Properties predicted by machine learning for materials that may not exist (not simulated directly)

crystal, space group, functional, remark, result
HfGe in contact with diamond(110), -, ML-r2SCAN with HSE06 band edges, this method failed a lab check, Schottky barrier height for electrons 4.28 eV
Na2TiF5, P21/c, ML-r²SCAN, -, static dielectric constant ε_0 7.1